Machine-learning estimates, not calculations

P63/mmc TaS2(0001) on Imma Ca3GeO(110) / ML-r2SCAN+rVV10 (remark: this method failed a lab check: work of separation) / work of separation: 1.75 J m-2
tetragonal CoPt (100) with an orthorhombic CoB (210) overlayer / ML-r2SCAN+rVV10 / work of separation: 4.27 J m-2
cubic AuZn (111) with a cubic TiC (100) overlayer / ML-r2SCAN+rVV10 / work of separation: 1.99 J m-2
orthorhombic PdSi (011) with a cubic LaSn3 (111) overlayer / ML-r2SCAN+rVV10 / work of separation: 1.82 J m-2
Fm-3m Al(110) on Cmcm ZrGe2(010) / ML-r2SCAN+rVV10 / work of separation: 2.4 J m-2
Fm-3m Rh(111) on Pm-3m TiTc(111) / ML-r2SCAN+rVV10 / work of separation: 5.02 J m-2
tetragonal GeO2 (100) with a fcc Cu (111) overlayer / ML-r2SCAN+rVV10 (remark: this method failed a lab check: work of separation) / work of separation: 0.69 J m-2
hexagonal NbB2 (10-11) with an α-Ga (100) overlayer / ML-r2SCAN+rVV10 / work of separation: 1.92 J m-2
Fm-3m Ni(111) on P-3m1 HfS2(0001) / ML-r2SCAN+rVV10 (remark: this method failed a lab check: work of separation) / work of separation: 1.34 J m-2
cubic TiW (111) [bcc (111)] with a hexagonal ZrNi3 (0001) overlayer / ML-r2SCAN+rVV10 / work of separation: 4.06 J m-2
Pm-3n W(100) on P4/mmm MnAl(001) / ML-r2SCAN+rVV10 / work of separation: 5.09 J m-2
trigonal Ge2As2Te5 (0001) with an α-GaGeTe (0001) overlayer / ML-r2SCAN+rVV10 / work of separation: 0.29 J m-2
Pm-3m Cu3Au(111) on P-6m2 ZrTe(10-10) / ML-r2SCAN+rVV10 / work of separation: 1.06 J m-2
tetragonal TiAl3 (001) with a cubic LaRh2 (111) overlayer / ML-r2SCAN+rVV10 / work of separation: 3.11 J m-2
R3c BiAlO3(11-20) on R-3 BiI3(01-12) / ML-r2SCAN+rVV10 / work of separation: 0.58 J m-2
orthorhombic MoP2 (010) with a cubic LuRh2 (111) overlayer / ML-r2SCAN+rVV10 / work of separation: 3.47 J m-2
cubic FeNi3 (100) with a tetragonal Nb5Si3 (100) overlayer / ML-r2SCAN+rVV10 / work of separation: 4.86 J m-2
rhombohedral MoS2 (0001) with a rhombohedral AlF3 (01-12) overlayer / ML-r2SCAN+rVV10 / work of separation: 0.21 J m-2
P-AuBr (001) with a rhombohedral RbHoS2 (0001) overlayer / ML-r2SCAN+rVV10 / work of separation: 0.25 J m-2
Ba (110)/TiAl-terminated antiperovskite-structured Ti3AlC (111) interface / ML-r2SCAN+rVV10 (remark: this method has passed no lab check, and failed one on pairs that react) / work of separation: 1.67 J m-2
hexagonal InGaO3 (0001) with a hexagonal Ru2B3 (10-12) overlayer / ML-r2SCAN+rVV10 (remark: this method failed a lab check: work of separation) / work of separation: 2.28 J m-2
NaCl-type NaI (100) with a L12 VRh3 (111) overlayer / ML-r2SCAN+rVV10 (remark: this method failed a lab check: work of separation) / work of separation: 0.74 J m-2
L12 ScRh3 (100) with a tetragonal TiAlN2 (110) [rock salt (100)] overlayer / ML-r2SCAN+rVV10 / work of separation: 3.1 J m-2
NiAl (110)/SiO2 (001) (α-cristobalite type) interface / ML-r2SCAN+rVV10 (remark: this method failed a lab check: a work of adhesion's change between two substrates) / work of separation: 2.02 J m-2
monoclinic TaON (100) with a tetragonal Nb5Si3 (100) overlayer / ML-r2SCAN+rVV10 (remark: this method failed a lab check: work of separation) / work of separation: 2.26 J m-2
P4/mmm FePd(001) on Fm-3m CoSi2(111) / ML-r2SCAN+rVV10 / work of separation: 4.51 J m-2
hexagonal Pt2B (10-10) with a B35 CoSn (0001) overlayer / ML-r2SCAN+rVV10 / work of separation: 3.92 J m-2
L12 ScRh3 (100) with an orthorhombic Cu2SnTe3 (101) overlayer / ML-r2SCAN+rVV10 / work of separation: 2.83 J m-2
Cmcm TiSi2(001) on Cmcm YSi(010) / ML-r2SCAN+rVV10 / work of separation: 1.94 J m-2
monoclinic As2S3 (010) with a rhombohedral Ca2AsI (0001) overlayer / ML-r2SCAN+rVV10 / work of separation: 0.16 J m-2
orthorhombic inverse perovskite Sr3SiO (100) with a cubic Nb3Sn (110) overlayer / ML-r2SCAN+rVV10 (remark: this method failed a lab check: work of separation) / work of separation: 1.95 J m-2
I4/mmm Tb2O2Te(101) on I41/amd ScPO4(100) / ML-r2SCAN+rVV10 / work of separation: 0.91 J m-2